Predictions of a model fitted to DFT for real and hypothetical materials.

ML-r2SCAN+U run on RaFeCr2O8 (No. 2) finished: splitting between the lowest CB and the next like-spin CB = 0.08 eV
ML-r2SCAN run on Ba3Mn2O7 (I4/mmm), neutral O vacancy finished: net moment change per monovacancy (ΔM_vac) = 0.034 μB
ML-r2SCAN run on Ni9Mg3O2 (No. 164) finished: θD = 479 K
ML-r2SCAN run on Zr4SbAl (No. 97) finished: bare Drude plasma energy = 2.81 eV
ML-r2SCAN+rVV10 run on W(110)/SnO2(100) (remark: this method failed a lab check) finished: work of adhesion (capped at twice the metal surface energy) = 3.32 J m⁻²
ML-r2SCAN+U run on Ba3Lu6Sc4Ni3O21 (No. 4) finished: vibrational free energy F_vib at T = 50 K = 57.0 meV atom⁻¹
ML-r2SCAN run on AuAl2 (No. 227) finished: bare Drude plasma energy = 7.24 eV
ML-r2SCAN+U run on MgFeV(PO4)2Sr2 (No. 1) finished: magnetic moment = 0.001 Bohr magnetons per atom
ML-r2SCAN+rVV10 with HSE06 band edges run on InSb (No. 186), V_{Sb}, under the most favorable growth conditions for the defect (remark: further charges may be stable) finished: formation energy at the VBM for charge state 0 = 2.17 eV
ML-r2SCAN+U run on KTi(SO4)2·H2O (No. 11), at 300 kelvin finished: coherences' conductivity κC as a percentage of total lattice thermal conductivity = 37.2
ML-r2SCAN run on SbIrRh (No. 44) finished: largest sphere-integrated spin magnetic moment = 0.38 μB
ML-r2SCAN run on Ba10Al3Co3 (No. 130) finished: spin polarization of the current = 12 %
ML-r2SCAN+rVV10 run on Y4Bi3As (No. 65) finished: ρ = 7.47 g/cm^3
ML-r2SCAN+rVV10 run on Y2SnS (R-3m) finished: Fermi-level DOS including spin-orbit effects = 0.348 per eV per atom
ML-r2SCAN+U+rVV10 run on NaMo3O8 (No. 12) finished: predicted band-gap deformation potential dE_g/d ln V = 1.02 eV
ML-r2SCAN run on RbNiNpS3 (No. 63) finished: magnetization = 0.164 T